Estimates from a network trained on simulations for known or invented materials (not calculations).

At the ML-r²SCAN+rVV10 level, Ba5Sb2S in Pnma, orthorhombic shows an estimated bandgap energy of 0.00 eV.